Estimates for ideal, clean interfaces

Calculations on mullite-type Bi<sub>2</sub>Al<sub>4</sub>O<sub>9</sub>(010) deposited on tetragonal ZnF<sub>2</sub>(100) with ML-r2SCAN+rVV10 yield a work of separation of 0.51 J/m². Calculations on La(111)/HfO<sub>2</sub>(−111) (baddeleyite type) with ML-r2SCAN+rVV10 (remark: this method failed a lab check: a work of adhesion's change between two substrates) yield a work of separation of 1.6 J/m². With ML-r2SCAN+rVV10, we obtain for CuAu(101)/wurtzite-type ZnO(10−10) (remark: this method failed a lab check: a work of adhesion's change between two substrates) a work of separation of 1.38 J/m². With ML-r2SCAN+rVV10, we obtain for Fm-3m YH2(111) on Fm-3m Cs2GeF6(111) (remark: this method failed a lab check: work of separation) a work of separation of 0.21 J/m². With ML-r2SCAN+rVV10, we obtain for tetragonal Y<sub>2</sub>BiO<sub>2</sub>(103) deposited on rhombohedral Ni<sub>3</sub>S<sub>2</sub>(01-12) a work of separation of 1.68 J/m². With ML-r2SCAN+rVV10, we obtain for monoclinic MoO<sub>2</sub>(10-1) deposited on orthorhombic CaNb<sub>2</sub>O<sub>4</sub>(010) (remark: this method failed a lab check: work of separation) a work of separation of 1.86 J/m². Calculations on trigonal ZrTe<sub>2</sub>(0001) deposited on tetragonal Y<sub>2</sub>BiO<sub>2</sub>(101) with ML-r2SCAN+rVV10 yield a work of separation of 0.85 J/m². With ML-r2SCAN+rVV10, we obtain for C15 HfMo<sub>2</sub>(110) deposited on rhombohedral Y<sub>2</sub>C(10-14) a work of separation of 2.9 J/m². With ML-r2SCAN+rVV10, we obtain for R-3m RbLaO2(0001) on Pnnm Bi2O2S(110) a work of separation of 0.61 J/m². With ML-r2SCAN+rVV10, we obtain for R-3c Ga2O3(01-12) on Pnma GdAlO3(100) a work of separation of 1.72 J/m². Calculations on Pm-3m SrTl(110) on I41md TaP(101) with ML-r2SCAN+rVV10 yield a work of separation of 1.88 J/m². Calculations on fcc Rh(110) deposited on cubic AuZn(100) with ML-r2SCAN+rVV10 yield a work of separation of 4.34 J/m². With ML-r2SCAN+rVV10, we obtain for Pb(001)/orthorhombic perovskite-type LaInO<sub>3</sub>(100) (remark: this method failed a lab check: a work of adhesion's change between two substrates) a work of separation of 0.64 J/m². With ML-r2SCAN+rVV10, we obtain for Al(111)/Hf-ended orthorhombic perovskite-type SrHfO<sub>3</sub>(010) (remark: this method failed a lab check: a work of adhesion's change between two substrates) a work of separation of 1.2 J/m². Calculations on Imm2 Cu2SnTe3(101) on Pnma SrZnO2(001) with ML-r2SCAN+rVV10 (remark: this method failed a lab check: work of separation) yield a work of separation of 0.81 J/m². Calculations on B2 TbMg(110) deposited on fcc Co(110) with ML-r2SCAN+rVV10 yield a work of separation of 3.23 J/m². With ML-r2SCAN+rVV10, we obtain for TaN(10-10) [P-62m] deposited on C40 NbGe<sub>2</sub>(10-10) a work of separation of 3.89 J/m². With ML-r2SCAN+rVV10, we obtain for fcc Al(111) deposited on CsCl-type NdZn(110) a work of separation of 2.08 J/m². Calculations on cubic AuZn(100) deposited on rock-salt TbAs(100) with ML-r2SCAN+rVV10 yield a work of separation of 1.55 J/m². With ML-r2SCAN+rVV10, we obtain for fcc Cu(111) deposited on fcc Rh(111) a work of separation of 4.04 J/m². Calculations on P21/c NdS2(100) on Pm-3m PbTiO3(110) with ML-r2SCAN+rVV10 yield a work of separation of 1.23 J/m². With ML-r2SCAN+rVV10, we obtain for orthorhombic ZrSi(111) deposited on hexagonal TiB<sub>2</sub>(0001) a work of separation of 4.27 J/m². Calculations on P-3m1 TiSe2(0001) on Fm-3m LiI(100) with ML-r2SCAN+rVV10 (remark: this method failed a lab check: work of separation) yield a work of separation of 0.24 J/m². Calculations on cubic NbRuSb(110) deposited on cubic Th<sub>3</sub>P<sub>4</sub>(110) with ML-r2SCAN+rVV10 yield a work of separation of 2.32 J/m².